Estimates, from a fitted model

Columns: ML-estimated band gap [electron volts]; ML-estimated Young's modulus E [gigapascals]; ML-estimated volume per atom [Å³]
SrBr<sub>1.4</sub>Cl<sub>0.6</sub>: 6.47 36 30.1
ZnSbTeBi: 0.27 48 29.5
Bi<sub>1.75</sub>Sb<sub>0.25</sub>Te<sub>2.58</sub>Se<sub>0.42</sub>: 0.23 50 32.8
In<sub>0.22</sub>Ga<sub>0.78</sub>As: 1.12 100 23.7
Sn0.14Ge0.86Se: 1.04 41 24.0
LiNb0.74Ta0.26O3 [R3c]: 3.91 170 10.58
Ag<sub>2</sub>INCl<sub>6</sub>: 2.44 14 25.6
Au<sub>0.15</sub>Cu<sub>0.15</sub>Te<sub>0.595</sub>Sc<sub>0.105</sub>: 0.24 47 26.3
LuHo<sub>3</sub>Se<sub>6</sub>: 1.61 77 26.0
Cu<sub>1.656</sub>Ag<sub>0.414</sub>Zn<sub>1.06</sub>Mn<sub>0.86</sub>Si<sub>0.1</sub>Se<sub>4</sub>: 1.29 56 22.1
Zn<sub>0.89</sub>Hg<sub>0.11</sub>Te: 1.69 58 28.5
FeBr<sub>4</sub>: 1.89 16 30.9
Rb2Si2Hg3FeSe9: 1.97 31 28.2
Sb<sub>1.8</sub>Cu<sub>0.2</sub>S<sub>3</sub>: 1.28 40 23.9
DyI<sub>0.4</sub>Br<sub>0.6</sub>O: 4.71 62 21.9
CuGa<sub>0.22</sub>In<sub>0.78</sub>Te<sub>2</sub>: 1.06 54 28.9
CaCeO3: 3.85 160 14.64
CaEu<sub>2</sub>S<sub>4</sub>: 1.85 74 23.3
Rb<sub>3</sub>TaS<sub>0.03</sub>O<sub>7.97</sub>: 4.38 33 16.75
Bi<sub>4</sub>MnCl<sub>2</sub>O<sub>6</sub> [P2<sub>1</sub>2<sub>1</sub>2<sub>1</sub>, No. 19]: 2.27 59 17.86
In<sub>1.8</sub>Sn<sub>0.2</sub>TeSe<sub>4</sub>: 1.51 37 28.8
BiAgBaO<sub>3</sub>: 2.45 59 18.81
Er<sub>0.98</sub>Tl<sub>0.02</sub>PO<sub>4</sub>: 7.99 170 11.83
EuSi<sub>6</sub>N<sub>9</sub>: 3.12 280 11.25